Surrogate-model predictions

aluminum nitride, (Cl_i + As_Al) complex by ML-estimated hybrid DFT (HSE06) (remark: shallow levels aren't counted) -> (-/0) acceptor level above the valence band 3.68 eV
2H-WSe2 (P63/mmc), P on Se's site next to interstitial Li by ML-predicted hybrid DFT (HSE06) -> binding energy of the complex for Fermi level at the conduction band minimum (energy cost of separating the pair) 0.57 eV